Machine-learning estimates, not calculations

Q: What does ML-predicted HSE06 give for the nearest-neighbour configuration of I on the O sublattice and one Hf atom in an interstitial position in monoclinic HfO2?
A: The neutral binding energy is 1.07 eV.

Q: What does estimated HSE06 give for the nearest-neighbour pair of the O vacancy and Li at an interstitial site in α-quartz SiO2?
A: The binding energy at E_F = mid-gap is -0.11 eV.

Task: estimate the ML-estimated HSE06 result for Ta(Si) diffusing via V(Si), q = -2 in SiC (4H).
Answer: kinetic barrier to long-range diffusion 3.52 eV

Q: What does ML-estimated HSE06 give for the N_O-Cr_i pair in monoclinic ZrO2 (P21/c) (remark: shallow levels aren't counted)?
A: The E(-1/-2) − E_VBM is 5.07 eV.

Task: estimate the estimated HSE06 result for the F_O-In_Al pair in theta-Al2O3 (C2/m).
Answer: binding energy for E_F pinned at the conduction band's bottom 1.58 eV

Q: What does ML-estimated HSE06 give for a single Fe atom replacing Al adjacent to one Ca atom in place of a host Al atom in wurtzite AlN?
A: The binding energy (positive if they attract) (between neutral defects) is 0.44 eV.